# Values estimated by a neural network for materials that may not exist

Q: What does ML-r2SCAN+rVV10 with HSE06 band edges give for a Cmcm zirconium monosilicide (111)/Pnnm indium monosulfide (100) stack, coincidence cell 2 (remark: this method failed a lab check)?
A: The n-type SBH is 0.0 eV.

Q: What does ML-r2SCAN+rVV10 with HSE06 band edges give for a P21/m hafnium tritelluride (001)/R-3m LaCuO2 (01-12) stack (remark: this method failed a lab check)?
A: The n-type SBH is 2.9 eV.

Task: estimate the ML-r2SCAN+rVV10 with HSE06 band edges result for a Fm-3m rhodium (100)/R-3c alumina (11-23) stack (remark: this method failed a lab check).
Answer: n-type SBH 4.7 eV

Task: estimate the ML-r2SCAN+rVV10 with HSE06 band edges result for P4/nmm TaMoN(001) on Ia-3 In2O3(110) (remark: this method failed a lab check).
Answer: n-type SBH -0.4 eV

Q: What does ML-r2SCAN+rVV10 with HSE06 band edges give for a P42/mnm chromium dioxide (101)/P-3m1 magnesium antimonide (0001) stack (remark: this method failed a lab check)?
A: The n-type SBH is 0.8 eV.

Q: What does ML-r2SCAN+rVV10 with HSE06 band edges give for an I4/mmm tungsten disilicide (110)/R-3m yttrium oxyfluoride (0001) stack, coincidence cell 2 (remark: this method failed a lab check)?
A: The n-type SBH is 2.7 eV.

Q: What does ML-r2SCAN+rVV10 with HSE06 band edges give for a P6422 tantalum disilicide (0001)/P4/nmm lithium hydroxide (001) stack (remark: this method failed a lab check)?
A: The n-type SBH is 1.3 eV.

Task: estimate the ML-r2SCAN+rVV10 with HSE06 band edges result for a P-6m2 tungsten carbide (10-10)/P4mm lead titanate (100) stack (remark: this method failed a lab check).
Answer: n-type SBH 1.5 eV

Task: estimate the ML-r2SCAN+rVV10 with HSE06 band edges result for I4/mcm Ta5Ge3(110) on P63/mmc BN(0001) (remark: this method failed a lab check).
Answer: n-type SBH 2.2 eV

Q: What does ML-r2SCAN+rVV10 with HSE06 band edges give for Imma BaAg2(112) on Fm-3m SrTe(100), fit 2 (remark: this method failed a lab check)?
A: The n-type SBH is 0.3 eV.

Task: estimate the ML-r2SCAN+rVV10 with HSE06 band edges result for a Pbcn ditungsten carbide (010)/C2 barium dititanate (10-1) stack, coincidence cell 2 (remark: this method failed a lab check).
Answer: n-type SBH 0.4 eV

Q: What does ML-r2SCAN+rVV10 with HSE06 band edges give for a Pm-3m TbZn (110)/R3m molybdenum disulfide (0001) stack (remark: this method failed a lab check; 4f levels left out)?
A: The n-type SBH is 0.5 eV.

Q: What does ML-r2SCAN+rVV10 with HSE06 band edges give for a Pm-3m FeCo (110)/P4mm barium titanate (100) stack (remark: this method failed a lab check)?
A: The n-type SBH is 0.3 eV.

Q: What does ML-r2SCAN+rVV10 with HSE06 band edges give for a Pmmn copper monotelluride (001)/P42/nmc hafnium oxide (001) stack (remark: this method failed a lab check)?
A: The n-type SBH is 2.2 eV.

Task: estimate the ML-r2SCAN+rVV10 with HSE06 band edges result for a Fm-3m Co2FeAl (111)/Fm-3m barium fluoride (111) stack (remark: this method failed a lab check).
Answer: n-type SBH 2.2 eV

Task: estimate the ML-r2SCAN+rVV10 with HSE06 band edges result for P63/mmc Ti2AlN(10-10) on C2/m As2Te3(100) (remark: this method failed a lab check).
Answer: n-type SBH 0.2 eV

Q: What does ML-r2SCAN+rVV10 with HSE06 band edges give for a Pnma dicobalt silicide (101)/Pm-3m strontium titanate (110) stack, coincidence cell 2 (remark: this method failed a lab check)?
A: The n-type SBH is 0.2 eV.

Q: What does ML-r2SCAN+rVV10 with HSE06 band edges give for an Im-3m tantalum (110)/P21/c tantalum oxynitride (100) stack (remark: this method failed a lab check)?
A: The n-type SBH is 0.4 eV.

Q: What does ML-r2SCAN+rVV10 with HSE06 band edges give for Im-3m Nb(110) on Cmcm BaCu4S3(011) (remark: this method failed a lab check)?
A: The n-type SBH is 0.1 eV.

Task: estimate the ML-r2SCAN+rVV10 with HSE06 band edges result for Fm-3m Pt(111) on Fm-3m Ba2MgWO6(110), fit 3 (remark: this method failed a lab check).
Answer: n-type SBH 1.4 eV

Task: estimate the ML-r2SCAN+rVV10 with HSE06 band edges result for a Pm-3m NdZn (110)/P3221 silica (01-11) stack (remark: this method failed a lab check; 4f levels left out).
Answer: n-type SBH 2.6 eV

Task: estimate the ML-r2SCAN+rVV10 with HSE06 band edges result for an Im-3m iron (110)/P21/m zirconium triselenide (001) stack (remark: this method failed a lab check).
Answer: n-type SBH 0.1 eV

Q: What does ML-r2SCAN+rVV10 with HSE06 band edges give for a Pm-3m Pd3Sn (110)/Fm-3m lead selenide (100) stack (remark: this method failed a lab check)?
A: The n-type SBH is 0.0 eV.

Task: estimate the ML-r2SCAN+rVV10 with HSE06 band edges result for a P-6m2 molybdenum phosphide (10-11)/I4mm PZT 50/50 (110) [perovskite (100)] stack (remark: this method failed a lab check).
Answer: n-type SBH 1.0 eV